ZrS₃ monolayer in contact with NiSi₂(111) was studied in ML-r2SCAN+rVV10, where its Wad (unrelaxed) equals 0.37 J m⁻².

MoSi₂N₄ monolayer in contact with Re(0001) was studied in ML-r2SCAN+rVV10, where its Wad (unrelaxed) equals 0.48 J m⁻².

Within ML-r2SCAN+rVV10, monolayer α-In2Se3 (octahedral In down) on Al(100) is found to have a Wad (unrelaxed) of 4.03 J m⁻².

α-In₂Se₃ monolayer (tetrahedral In down) in contact with Pd(111) was studied in ML-r2SCAN+rVV10, where its Wad (unrelaxed) equals 1.19 J m⁻².